Machine-learning estimates, not calculations

- HfO2, 0 state of interstitial Cu atoms, polar orthorhombic: surrogate r2SCAN kinetic barrier to long-range diffusion 1.21 eV
- SiC in F-43m, Nb migration by the vacancy mechanism, 3C, on Si's site, paired with a vacancy of Si, charge -2: ML-predicted r2SCAN migration energy 3.78 eV